Surrogate-model predictions for possibly hypothetical materials:

an ML model of the study of a defect (r²SCAN+rVV10, against HSE06's band edges) gives interstitial Mn in AgZnGaTe3 (C2221) (remark: further charges may be stable) an E_form (mid-gap Fermi level, growth conditions favoring the defect) of 1.71 eV.

ML-r²SCAN+rVV10 with HSE06 band edges predicts that substitutional N on the Sb site (N_Sb) in K6Na3GaSb4 (potassium sodium gallium antimonide) (P63/mmc) (in the growth that favours it most) (remark: further charges may be stable) has a formation energy with the Fermi level at midgap of 2.56 eV.

ML-r²SCAN with HSE06 band edges gives Te on In's site in Rb5InPb8 (R-3m) (in the growth that favours it most) (remark: further charges may be stable) a formation energy with the Fermi level at midgap of 1.01 eV.

ML-r²SCAN with HSE06 band edges predicts that a H interstitial defect (H_i) in Mg-Ti-Rh-In compound MgTiRhIn (F-43m) (in the growth that favours it most) (remark: further charges may be stable) has a formation energy with the Fermi level at midgap of 1.33 eV.